Values estimated by a neural network for known or invented materials

Ti2ZrPb3O9 (Pmm2, no. 25), Bi at the Pb position
functional: ML-hybrid DFT (HSE06)
remark: further charges may be stable
(+/0) donor level above the valence band: 2.97 eV

LuYSeSO (P-1, no. 2), Nd at the Lu position
functional: ML-r2SCAN with HSE06 band edges
remark: further charges may be stable; 4f levels left out
(+/0) donor level above the valence band: 0.01 eV

Nb3Y3TeO14 (Cc, no. 9), C at the O position
functional: ML-r2SCAN with HSE06 band edges
remark: further charges may be stable
(+/0) donor level above the valence band: 2.68 eV

ordered Ga0.5Al0.5Sb (R3m, no. 160), Sb-on-Ga antisite
functional: ML-DD-RSH-CAM
remark: further charges may be stable
(+/0) donor level above the valence band: 0.94 eV

La2B4O9 (P-1, no. 2), O self-interstitial
functional: ML-r2SCAN with HSE06 band edges
remark: further charges may be stable
(+/0) donor level above the valence band: 1.05 eV

ScGdK2S4 (P2/m, no. 10), H interstitial
functional: ML-r2SCAN with HSE06 band edges
remark: further charges may be stable
(+/0) donor level above the valence band: 2.12 eV

Rb2Pd3Se4 (Fddd), As on Se's site
functional: ML-hybrid DFT (HSE06)
remark: further charges may be stable
(+/0) donor level above the valence band: 0.13 eV

ordered Zn0.25Cd0.75Te (P-43m, no. 215), In at the Cd position
functional: ML-r2SCAN+rVV10 with HSE06 band edges
remark: further charges may be stable
(+/0) donor level above the valence band: 1.69 eV

AlScCO (P6_3mc, no. 186), N at the O position
functional: ML-r2SCAN with HSE06 band edges
remark: further charges may be stable
(+/0) donor level above the valence band: 0.01 eV

BaS2 (barium disulfide) (C2/c, no. 15), Cl at the S position
functional: ML-DD-RSH-CAM
remark: further charges may be stable
(+/0) donor level above the valence band: 1.88 eV

AlGaGeSiAs2 (P6_3mc, no. 186), missing Ga atom
functional: ML-DD-RSH-CAM
remark: further charges may be stable
(+/0) donor level above the valence band: 0.37 eV

MgCu2SiTe4 (I-42m, no. 121), Zn at the Cu position
functional: ML-r2SCAN+rVV10 with HSE06 band edges
remark: further charges may be stable
(+/0) donor level above the valence band: 1.47 eV

Rb3BS3 (Pnma, no. 62), Ba at the Rb position
functional: ML-hybrid DFT (HSE06)
remark: further charges may be stable
(+/0) donor level above the valence band: 3.09 eV

ThOSe (P4/nmm), Nb on Th's site
functional: ML-hybrid DFT (HSE06)
remark: further charges may be stable
(+/0) donor level above the valence band: 0.43 eV

Bi8La10O27 (P1, no. 1), Bi self-interstitial
functional: ML-hybrid DFT (HSE06)
remark: further charges may be stable
(+/0) donor level above the valence band: 1.98 eV

BeTeO3 (P2_1/c, no. 14), Sc at the Be position
functional: ML-r2SCAN with HSE06 band edges
remark: further charges may be stable
(+/0) donor level above the valence band: 3.28 eV

BiCu2TmSrS5 (C2/c, no. 15), Cu-on-S antisite
functional: ML-hybrid DFT (HSE06)
remark: further charges may be stable; 4f levels left out
(+/0) donor level above the valence band: 1.17 eV

ZnSc2BaS5 (I4/mcm, no. 140), Sc-on-Ba antisite
functional: ML-r2SCAN with HSE06 band edges
remark: further charges may be stable
(+/0) donor level above the valence band: 1.86 eV

CuAlO2 (R-3m), Al on Cu's site
functional: ML-r2SCAN with HSE06 band edges
remark: further charges may be stable
(+/0) donor level above the valence band: 1.75 eV

Mg4KAs3 (R-3m, no. 166), missing As atom
functional: ML-DD-RSH-CAM
remark: further charges may be stable
(+/0) donor level above the valence band: 1.89 eV

TiSr6O8 (Fm-3m, no. 225), F at the O position
functional: ML-r2SCAN with HSE06 band edges
remark: further charges may be stable
(+/0) donor level above the valence band: 3.85 eV

GeCd3Te4 (I-42m, no. 121), Te self-interstitial
functional: ML-r2SCAN+rVV10 with HSE06 band edges
remark: further charges may be stable
(+/0) donor level above the valence band: 0.16 eV

BN (boron nitride) (P6_3mc, no. 186), B-on-N antisite
functional: ML-r2SCAN with HSE06 band edges
remark: further charges may be stable
(+/0) donor level above the valence band: 1.34 eV

C10H14Ag2I2As4Se2 (P2_1/c, no. 14), missing I atom
functional: ML-DD-RSH-CAM
remark: further charges may be stable
(+/0) donor level above the valence band: 2.32 eV

BaSi4O9 (P-6c2, no. 188), Sc at the Ba position
functional: ML-DD-RSH-CAM
remark: further charges may be stable
(+/0) donor level above the valence band: 5.39 eV

Ga4BaO7 (Pmn2_1, no. 31), I at the O position
functional: ML-r2SCAN with HSE06 band edges
remark: further charges may be stable
(+/0) donor level above the valence band: 4.16 eV

Li8N2Te (I4_1md, no. 109), S at the N position
functional: ML-r2SCAN with HSE06 band edges
remark: further charges may be stable
(+/0) donor level above the valence band: 3.26 eV

Cd2Ba2O2SeS (P3m1, no. 156), N at the S position
functional: ML-hybrid DFT (HSE06)
remark: further charges may be stable
(+/0) donor level above the valence band: 0.42 eV

Au2MgO4 (I4_1/a, no. 88), H interstitial
functional: ML-hybrid DFT (HSE06)
remark: further charges may be stable
(+/0) donor level above the valence band: 2.36 eV

ordered Hg0.5Zn0.5Se (P3m1, no. 156), Se self-interstitial
functional: ML-hybrid DFT (HSE06)
remark: further charges may be stable
(+/0) donor level above the valence band: 0.32 eV

GeAs (germanium arsenide) (Cmc2_1, no. 36), missing Ge atom
functional: ML-DD-RSH-CAM
remark: further charges may be stable
(+/0) donor level above the valence band: 0.04 eV

AlInCu2S4 (I-42m, no. 121), Nb at the In position
functional: ML-r2SCAN with HSE06 band edges
remark: further charges may be stable
(+/0) donor level above the valence band: 0.83 eV